Formula & Symmetry & System & Functional & Remark & Result \\
\hline
monolayer PtTe2 on Au(100) & - & - & ML-r²SCAN+rVV10 & - & unrelaxed W_sep 1.06 J/m2 \\
Sb2V3O6 & Pnma, no. 62 & - & ML-r²SCAN+U & - & bulk elastic modulus 111 GPa \\
AgCo2O4 & Pbcm & (011) surface, from the bulk band edges & ML-DFT-HSE06 & - & ionization energy 6.46 eV \\
Ti10HfNa3GeB18 & P-6m2, no. 187 & - & ML-DFT-PBEsol & - & modulus of rigidity (G) 95 GPa \\
largely disordered WPb on an a-HfO2 substrate & - & - & ML-DFT-r2SCAN & a learned potential made the glass; this method failed a lab check & effective gate work function φm,eff 4.12 eV \\
Sn2Cu3Ga2CeB4O18 & C2/c, no. 15 & - & ML-DFT-HSE06 & - & estimated bandgap energy 3.20 eV \\
CsAmSe2 & P4/mmm & - & ML-r²SCAN+rVV10 & - & bulk elastic modulus 35.5 GPa \\
Cs2CaBr2I2 & I4/mmm & - & ML-DFT-HSE06 & - & estimated bandgap energy 5.23 eV \\
CaBa2Si2O7 & P-421m, no. 113 & (1 0 1) face, from the bulk band edges & ML-DFT-HSE06 & - & ionization energy 6.26 eV \\
ThMgRa2Se5 & Cmc21, no. 36 & (1 1 0) face, from the bulk band edges & ML-r²SCAN+rVV10 & - & ionization energy 5.35 eV \\
V3Te6Pd8Rh & I-42m, no. 121 & - & ML-DFT-PBEsol & - & formation energy per atom -0.26 eV atom⁻¹ \\
Y3Ge6N7 & P2/m, no. 10 & - & ML-DFT-r2SCAN & - & bulk elastic modulus 116 GPa \\